C3Mo2Zr (#216) by ML-r2SCAN -> bulk resistivity at room temperature 100 μΩ·cm
GeTaTm (#129) by ML-r2SCAN -> bulk resistivity at room temperature 29 μΩ·cm
N2ScTb (#166) by ML-r2SCAN -> bulk resistivity at room temperature 40 μΩ·cm
Sr2PtZn (R3m) by ML-r2SCAN -> bulk resistivity at room temperature 18 μΩ·cm
AgCa15NbNi6 (#216) by ML-r2SCAN -> bulk resistivity at room temperature 87 μΩ·cm
C3Hf4Sb (#194) by ML-r2SCAN -> bulk resistivity at room temperature 25 μΩ·cm
AsLa5Se4 (#71) by ML-r2SCAN -> bulk resistivity at room temperature 24 μΩ·cm
Hg6In16K3Sb8Y3 (#65) by ML-r2SCAN -> bulk resistivity at room temperature 95 μΩ·cm
Ag2Cu3O6 (#47) by ML-r2SCAN -> bulk resistivity at room temperature 34 μΩ·cm
Ge2Ta3 (#127) by ML-r2SCAN -> bulk resistivity at room temperature 67 μΩ·cm
AuSbZr (#216) by ML-PBEsol + SOC -> bulk resistivity at room temperature 79 μΩ·cm
CSiTm3 (#221) by ML-r2SCAN -> bulk resistivity at room temperature 34 μΩ·cm